At the ML-r²SCAN level, a-GeO2–B2O3–CaO (44.8 mol% GeO2, 21.2 mol% B2O3, 33.9 mol% CaO) (remark: a learned potential made the glass) shows a static dielectric constant of 8.

At the ML-r²SCAN level, a-SiO2–B2O3–CaO (60.2 mol% SiO2, 13.6 mol% B2O3, 26.1 mol% CaO) (remark: a learned potential made the glass) shows a static dielectric constant of 5.9.

At the ML-r²SCAN level, amorphous Ge22As11Te54Se13 (remark: a learned potential made the glass) shows a static dielectric constant of 21.

According to ML-r²SCAN, a-Hf0.88In0.07Zr0.05O0.79N0.79 (remark: a learned potential made the glass) has a static dielectric constant of 25.